Crystal; Symmetry; Theory; Result
Zn2MoO5; C2/m; ML-HSE06; estimated minimum direct band gap with spin-orbit coupling 4.23 eV
Sr2Ag5Ga4; Fmmm; ML-r2SCAN; σ_abs/V for a small spherical nanoparticle in water at λ = 700–1350 nm 4.66 μm²/μm³
AuCrO6; Cmc2_1; ML-r2SCAN+U; vib. free energy (100 K) 70.3 meV atom⁻¹
Zn2NiPd2Pt; Fd-3m; ML-r2SCAN; theoretical density 12.0 g cm⁻³